Estimates, from a fitted model

Table. ML-estimated C_33 [GPa].
AlB2Mo5 | 410
AlS | 38
Ta0.927Nb0.103Se2 | 53
Ca5Sb3O12I | 190
BrN | 27
KS3 | 39
RbCuF3 | 110
VFe6BiP6O25 | 170